Approximate values from a learned model for possibly hypothetical materials

[ML-r2SCAN] monoclinic La2Mn2C3 (space group C2/m): bulk modulus = 108 GPa
[ML-r2SCAN+rVV10] orthorhombic K4Dy2Tl2ZnCl14 (space group Pnma): bulk modulus = 22 GPa
[ML-r2SCAN+rVV10] orthorhombic BaZnSnS4 (space group Fdd2): bulk modulus = 37 GPa
[ML-r2SCAN+rVV10] rhombohedral SnF (space group R-3m): bulk modulus = 26 GPa
[ML-r2SCAN] orthorhombic La2IrGa (space group Amm2): bulk modulus = 66 GPa
[ML-r2SCAN] tetragonal KBr4O5 (space group I4/m): bulk modulus = 19 GPa
[ML-r2SCAN] cubic Zr6AuGa (space group Pm-3): bulk modulus = 114 GPa
[ML-r2SCAN] cubic Ba2ZnTaO6 (space group Fm-3m): bulk modulus = 139 GPa
[ML-r2SCAN] triclinic Lu17Al6CrO36 (space group P1): bulk modulus = 179 GPa
[ML-r2SCAN] rhombohedral PO2 (space group R3m): bulk modulus = 50 GPa
[ML-r2SCAN] cubic RbSnLuIrO6 (space group F-43m): bulk modulus = 178 GPa
[ML-r2SCAN+U+rVV10] GaTaSe2O8 (space group Pca21): bulk modulus = 64 GPa
[ML-r2SCAN] trigonal Cu7Sn6Bi2 (space group P-3m1): bulk modulus = 76 GPa
[ML-r2SCAN] rhombohedral Li8GdO6 (space group R-3): bulk modulus = 84 GPa
[ML-r2SCAN] cubic CrTc4Si3 (space group Fm-3m): bulk modulus = 267 GPa
[ML-r2SCAN+rVV10] Cs3AuGe4 (space group Pmmn): bulk modulus = 20 GPa
[ML-r2SCAN] orthorhombic Sr5Zr6Co4Sn5Pt5 (space group Imm2): bulk modulus = 91 GPa
[ML-r2SCAN] ScNi5P2 (space group Immm): bulk modulus = 188 GPa
[ML-r2SCAN] monoclinic Y2ZrO5 (space group P2_1/c): bulk modulus = 155 GPa
[ML-r2SCAN+U] Cr2(PO4)3 (space group R-3): bulk modulus = 65 GPa
[ML-r2SCAN] orthorhombic TiAg2Zn4 (space group Cmmm): bulk modulus = 98 GPa
[ML-r2SCAN] orthorhombic Ba6Ti3Zn3MoPt6 (space group Immm): bulk modulus = 46 GPa
[ML-r2SCAN] tetragonal K4WO5 (space group I4): bulk modulus = 39 GPa
[ML-r2SCAN] orthorhombic Ba3Ca4Au4 (space group Immm): bulk modulus = 30 GPa
[ML-r2SCAN] orthorhombic Sr2Ga3Ge (space group Pmm2): bulk modulus = 51 GPa
[ML-r2SCAN] cubic RhZn6 (space group Fm-3m): bulk modulus = 115 GPa
[ML-r2SCAN] trigonal TiMo3Ga2C2 (space group P3m1): bulk modulus = 201 GPa
[ML-r2SCAN] Sr2AlNbO6 (space group P63/mmc): bulk modulus = 172 GPa
[ML-r2SCAN] tetragonal Hf2Co2Ir2ZrGa (space group P-4m2): bulk modulus = 190 GPa
[ML-r2SCAN] orthorhombic Ga3Ag12Ir4Pt8 (space group Ima2): bulk modulus = 172 GPa
[ML-r2SCAN] tetragonal Ti4Ag4Au7 (space group I4/mmm): bulk modulus = 139 GPa
[ML-r2SCAN] tetragonal Co2Al (space group P4/mmm): bulk modulus = 181 GPa